Formula	Symmetry	Functional	Remark	Estimated E_g [eV]
pyrochlore praseodymium ruthenate	-	ML-hybrid DFT (HSE06)	4f levels left out	1.4
Tl4ReO5	I4	ML-hybrid DFT (HSE06)	-	1.6
Ga3Y(PO4)4	Pm	ML-hybrid DFT (HSE06)	-	6.3
La2Y4Re3O15	P4mm	ML-DD-RSH-CAM with spin-orbit coupling	-	2.5
La2MnAgN	R32	ML-hybrid DFT (HSE06)	-	0.0
TiTaN2	Cm	ML-hybrid DFT (HSE06)	-	0.0
GeAs2O5	Pbcn	ML-G0W0 with spin-orbit coupling	-	4.3
InNb(PO4)2(SO4)	Cc	ML-hybrid DFT (HSE06)	-	4.3
Sr3SbBO3	P63/mmc	ML-G0W0 with spin-orbit coupling	-	3.6
Ba2CaH6	Cmce	ML-hybrid DFT (HSE06)	-	3.2
Fr7Ba2H11	C2/m	ML-G0W0 with spin-orbit coupling	-	3.5
Ag3Bi2SnSe6	C2/m	ML-hybrid DFT (HSE06)	-	0.0
K2Na2Mn5Cl15	P2/m	ML-hybrid DFT (HSE06)	-	0.1
Th2SeS	R-3m	ML-hybrid DFT (HSE06)	-	0.0
Mn15Ni47BeB	Imm2	ML-hybrid DFT (HSE06)	-	0.0
Y2VO4(PO4)	I-4m2	ML-hybrid DFT (HSE06)	-	4.8
C17H23CuO4	P1	ML-hybrid DFT (HSE06)	-	4.0
BiGeCl7	P21	ML-hybrid DFT (HSE06)	-	4.2
CsAgCeCl6	P-31c	ML-hybrid DFT (HSE06)	-	2.1
IPF4	P-4m2	ML-hybrid DFT (HSE06)	-	4.5
Li2MgH4	I41/acd	ML-hybrid DFT (HSE06)	-	4.6
Ga4ON3	P-43m	ML-hybrid DFT (HSE06)	-	0.0
Rb4Ba8SbAs3O4	P1	ML-hybrid DFT (HSE06)	-	1.6
C6H9BrO3	Pca21	ML-hybrid DFT (HSE06)	-	5.7
KSrBr3	P4/mbm	ML-hybrid DFT (HSE06)	-	5.5
SrCuPF	P3m1	ML-hybrid DFT (HSE06)	-	0.0
La4MnOS6	P63mc	ML-HSEsol	-	3.1
Ag4CdSi2S7	Cc	ML-DD-RSH-CAM with spin-orbit coupling	-	3.0
BaAgSiTe3	Pc	ML-hybrid DFT (HSE06)	-	2.2
NiZr2Te4	P-3m1	ML-hybrid DFT (HSE06)	-	0.0
Ac2NSBr	C2/m	ML-hybrid DFT (HSE06)	-	2.5
Rb2HgSiO4	I-4	ML-evGW0	-	4.4